Surrogate-model predictions

At the surrogate HSE06 level, a nearest-neighbor S_N–K_Ga pair in α-gallium mononitride (remark: shallow levels aren't counted) shows an acceptor level (0/−1) above Ev of 1.04 eV.
At the ML-estimated HSE06 level, a nearest-neighbor Zr_Mg–Hf_Mg pair in periclase (magnesium monoxide) (remark: shallow levels aren't counted) shows a donor level (+1/0) above Ev of 5.69 eV.
According to ML-estimated HSE06, B on Mo's site next to W on Mo's site in 2H-MoS2 (P63/mmc) (remark: shallow levels aren't counted) has a double acceptor level (−1/−2) above Ev of 0.66 eV.
At the estimated HSE06 level, a nearest-neighbor V_S–F_S pair in zinc-blende ZnS (remark: shallow levels aren't counted) shows a transition level (+3/+1) above Ev of 1.19 eV.
At the ML-predicted HSE06 level, a nearest-neighbor Ta_Zr–Nb_Zr pair in monoclinic zirconium(IV) oxide (P21/c) (remark: shallow levels aren't counted) shows an acceptor level (0/−1) above Ev of 4.74 eV.
According to ML-HSE06, B on Ga's site next to F on As's site in zinc-blende GaAs (F-43m) (remark: shallow levels aren't counted) has a transition level (+2/0) above Ev of 0.69 eV.
At the ML-estimated HSE06 level, a nearest-neighbor Cu_i–V_O pair in A-type lanthanum sesquioxide (remark: shallow levels aren't counted) shows a transition level (+1/−1) above Ev of 4.67 eV.
According to ML-estimated HSE06, a nearest-neighbor K_i–Sn_B pair in BN (boron nitride) (F-43m) (remark: shallow levels aren't counted) has an acceptor level (0/−1) above Ev of 5.78 eV.
According to ML-estimated HSE06, a nearest-neighbor Cu_Si–C_O pair in α-quartz silicon(IV) oxide (remark: shallow levels aren't counted) has a transition level (−3/−5) above Ev of 7.24 eV.
At the ML-HSE06 level, a nearest-neighbor In_Si–Ag_Si pair in diamond cubic elemental silicon (Fd-3m) (remark: shallow levels aren't counted) shows an acceptor level (0/−1) above Ev of 0.67 eV.
According to ML-estimated HSE06, a nearest-neighbor Sb_Ti–Nb_Ti pair in rutile titanium(IV) oxide (remark: shallow levels aren't counted) has a donor level (+1/0) above Ev of 3.14 eV.
According to estimated HSE06, a nearest-neighbor Ni_i–Al_C pair in C (carbon) (Fd-3m) (remark: shallow levels aren't counted) has an acceptor level (0/−1) above Ev of 3.54 eV.